Calculated results with some random noise added

{"compound": "monoclinic HfO2", "space_group": "P21/c", "system": "Sn on Hf's site next to interstitial Li", "method": "approximate HSE06", "transition level (+/-) above Ev [eV]": 4.45}
{"compound": "alpha-Al2O3", "space_group": "R-3c", "system": "N_O–C_Al pair", "method": "approximate HSE06", "remark": "C_Al–N_O(-6) can rearrange into a lower defect; C_Al–N_O(-6) has rearranged away from the named sites; some electrons of C_Al–N_O(-6) may be the host's own; C_Al–N_O(-6) may not be converged; the host may rearrange around C_Al–N_O(-6); the host may rearrange around C_Al(-3)", "binding energy (positive if bound) for C_Al³⁻ + N_O⁻ + 2 e⁻ -> (C_Al–N_O)⁶⁻ [eV]": 0.24}
{"compound": "4H-SiC", "system": "P_Si–As_Si pair", "method": "approximate HSE06", "binding energy (positive if bound) for As_Si⁺ + P_Si⁺ + 2 e⁻ -> (As_Si–P_Si)⁰ [eV]": 0.38}